# Output of a DFT surrogate for possibly hypothetical materials (not calculations)

1. Be$_2$F$_8$GaRb (C2/m): ML-r2SCAN+SOC conduction-band spin-splitting coefficient α 0.0000 eV Å
2. Br$_2$CdCs$_2$F$_2$ (I4/mmm): ML-r2SCAN+SOC conduction-band spin-splitting coefficient α 0.0000 eV Å